Ti₃Ga₂Ru intermetallic (space group P4/mmm) was studied in ML-r2SCAN meta-GGA, where its reflectivity (550 nm) equals 53.7 %.

Within ML-r2SCAN meta-GGA, AgAu2 (space group Pnma) is found to have a reflectivity (550 nm) of 78.0 %.

Within ML-r2SCAN+rVV10, Au₂P₂S₆ (space group C2/m) is found to have a reflectivity (550 nm) of 20.0 %.

Within ML-r2SCAN meta-GGA, V₇Sc intermetallic (space group I4/mmm) is found to have a reflectivity (550 nm) of 50.8 %.